Machine-learning estimates for real and hypothetical materials (not first-principles results).

ML-DFT-r2SCAN gives a HfW2/ZnTe(110) stack an interface energy per unit area of 1.08 J m⁻². ML-DD-RSH-CAM with spin-orbit coupling gives KLiSnSe2 in C2/m a predicted band-gap energy of 2.20 eV. ML-r2SCAN+U+rVV10 gives FrPtCl3 in P6_3/mmc an electron effective mass m* of 1.74 m0. ML-r2SCAN+rVV10 predicts that InAs(110) on cubic HfO2(110), lattice match 2 (remark: this method failed a lab check) has an ideal work of separation (W_sep) of 0.73 J m⁻². ML-RPBE predicts that SrLaRu2Si2(113) in P4mm has a DFT-RPBE adsorption energy E_ads of O of -1.86 eV. ML-DFT-r2SCAN gives a dilute Sn solute in Pt in Fm-3m a solution energy E_sol (elemental solute reference) of -1.45 eV. ML-DFT-r2SCAN predicts that non-crystalline In2O3-Ta2O5-Y2O3-SrO (22.4 mol% Ta2O5, 15 mol% Y2O3 and 13.1 mol% SrO, balance In2O3) (remark: a learned potential made the glass) has an ε(0) of 17.7. ML-DFT-HSE06 gives Y2Na2Te3Se in Cm a clamped-ion dielectric permittivity ε(∞) of 6.34.